Compound & Symmetry & Functional & Predicted absorption onset relative to the band gap [eV] \\
\hline
RhPSe & Pca21 & ML-r²SCAN shifted to the HSE06 gap & 0.52 \\
tetragonal GeNaPO & P4/nmm & ML-r²SCAN shifted to the HSE06 gap & 0.99 \\
cubic Cs₂KMoF₆ & Fm-3m & ML-r²SCAN+U shifted to the HSE06 gap & 2.64 \\
trigonal Na₃NbZr₂O₈ & P-3m1 & ML-r²SCAN shifted to the HSE06 gap & 0.38 \\
monoclinic BaPd(WO₄)₂ & C2/m & ML-r²SCAN shifted to the HSE06 gap & 0.31 \\
C6H7IClSb & P-1 & ML-r²SCAN+rVV10 shifted to the HSE06 gap & 0.11 \\
C13H19NO3 & P-1 & ML-r²SCAN+rVV10 shifted to the HSE06 gap & 0.05 \\
orthorhombic ordered Ga₁.₅Al₀.₅S₃ & Cmc2₁ & ML-r²SCAN+rVV10 shifted to the HSE06 gap & 0.20 \\
monoclinic La₃Te₂P₃Se₃S₁₀ & P2₁/m & ML-r²SCAN+rVV10 shifted to the HSE06 gap & 0.29 \\
monoclinic ZrMo₂O₈ & C2/c & ML-r²SCAN shifted to the HSE06 gap & 0.20 \\
tetragonal Ba₁₁(CN₂)₂N₆ & P4₂/mnm & ML-r²SCAN shifted to the HSE06 gap & 0.39 \\
monoclinic Mn₂TiF₈ & C2/m & ML-r²SCAN shifted to the HSE06 gap & 0.04 \\
trigonal NaLiMnS₂ & P3m1 & ML-r²SCAN shifted to the HSE06 gap & 0.24 \\
Cs3ClO5 & Cmcm & ML-r²SCAN shifted to the HSE06 gap & 0.72 \\
KH2PO3 & P21/c & ML-r²SCAN shifted to the HSE06 gap & 0.09 \\
monoclinic BaTiN₂ & C2/c & ML-r²SCAN shifted to the HSE06 gap & 0.16 \\
Rb2MoI2Cl4 & I4/mmm & ML-r²SCAN+U+rVV10 shifted to the HSE06 gap & 0.80 \\
triclinic Sc(NH₃)F₃ & P-1 & ML-r²SCAN+rVV10 shifted to the HSE06 gap & 0.11 \\
orthorhombic RaCuScS₃ & Cmcm & ML-r²SCAN+rVV10 shifted to the HSE06 gap & 0.52 \\
monoclinic La₁₁Y₅O₂₄ & C2 & ML-r²SCAN shifted to the HSE06 gap & 0.20 \\
trigonal SbAgP₂Te₆ & P-31c & ML-r²SCAN shifted to the HSE06 gap with spin–orbit coupling & 0.12 \\
CdSe & F-43m & ML-r²SCAN shifted to the HSE06 gap & 0.01 \\
rhombohedral Ag₂HgCdCl₆ & R3 & ML-r²SCAN+U+rVV10 shifted to the HSE06 gap & 0.47 \\
monoclinic Rb₂PdO₂ & C2/c & ML-r²SCAN shifted to the HSE06 gap & 0.27 \\